formula & space group & system & functional & remark & result \\
\hline
C$_{10}$H$_{10}$Cl$_2$NiN$_2$O$_2$ & C2/c & - & ML-hybrid DFT (HSE06) & - & estimated band gap E$_g$ 3.8 eV \\
amorphous B$_{0.4}$Ba$_{0.39}$Si$_{0.21}$O$_{1.41}$ & - & - & ML-DFT (r2SCAN) & a learned potential made the glass & static k value 9 \\
CrMoO2S2 & P-6m2 & at 300 K & ML-r2SCAN+rVV10 & - & phonon thermal conductivity of the isotopically pure crystal 76 W/m·K \\
(110)-oriented Fr$_2$NaGdH$_6$ surface & Fm$\bar{3}$m & - & ML-DFT (r2SCAN) & - & IP 4.7 eV \\
Fr$_2$Ca$_{16}$Bi$_{10}$AsAu$_3$ & C2 & - & ML-r2SCAN+rVV10 & - & shear modulus of elasticity 17 GPa \\
Cu(100) (Fm$\bar{3}$m)/Ba$_2$ZnO$_3$(001) (C2/c) Schottky contact & - & - & ML-r2SCAN+rVV10 with HSE06 band edges & this method failed a lab check & n-type Schottky barrier 1.6 eV \\
CdInAsTe & P3m1 & - & ML-r2SCAN+rVV10, quasi-harmonic to first order & - & r²SCAN orientation-averaged coefficient of linear thermal expansion at 300 K 5 ppm/°C \\
Sc$_4$Pd$_5$Cu & P4/mmm & - & ML-DFT (r2SCAN) & - & shear modulus of elasticity 35 GPa \\